Output of a DFT surrogate.

Task: estimate the ML-r2SCAN meta-GGA result for Ni5Cr in P2_1/c, #14.
Answer: transport spin polarization Pt 19 %

Task: estimate the ML-r2SCAN meta-GGA result for La6Cr10Sn6Pd4Pt4O5 in Pmmm.
Answer: transport spin polarization Pt -1 %

Q: What does ML-r2SCAN+rVV10 give for Y10Te3Ru4Se in Cmce, #64?
A: The transport spin polarization Pt is 2 %.

Q: What does ML-r2SCAN meta-GGA give for Ir3PtSn in P-1?
A: The transport spin polarization Pt is 13 %.

Q: What does ML-r2SCAN meta-GGA give for GdMo2Ru4 in I4/mmm, #139?
A: The transport spin polarization Pt is -10 %.

Task: estimate the ML-r2SCAN meta-GGA result for ScAu5Co6 in Immm, #71.
Answer: transport spin polarization Pt 58 %

Q: What does ML-r2SCAN meta-GGA give for Cu5Sc4In4 in I4/m, #87?
A: The transport spin polarization Pt is -2 %.

Q: What does ML-r2SCAN meta-GGA give for CrMg2Ir in P4/mmm?
A: The transport spin polarization Pt is 14 %.

Task: estimate the ML-r2SCAN meta-GGA result for WNiPd14 in R3m, #160.
Answer: transport spin polarization Pt 2 %

Q: What does ML-r2SCAN meta-GGA give for La11VSn5Au2 in Imm2, #44?
A: The transport spin polarization Pt is 2 %.

Q: What does ML-r2SCAN meta-GGA give for HfNi2Si3 in I4/mmm, #139?
A: The transport spin polarization Pt is 16 %.

Task: estimate the ML-r2SCAN meta-GGA result for ScMnRh4 in F-43m, #216.
Answer: transport spin polarization Pt -3 %

Task: estimate the ML-r2SCAN+rVV10 result for Eu3GaGe3 in Cmce, #64.
Answer: transport spin polarization Pt -18 %

Q: What does ML-r2SCAN meta-GGA give for VFe4Ta3 in Immm, #71?
A: The transport spin polarization Pt is 24 %.

Task: estimate the ML-r2SCAN meta-GGA result for Dy4FeAl12 in C222, #21 (remark: 4f moments left out).
Answer: transport spin polarization Pt 5 %

Q: What does ML-r2SCAN meta-GGA give for Ce5Sn3S in P63/mcm?
A: The transport spin polarization Pt is 45 %.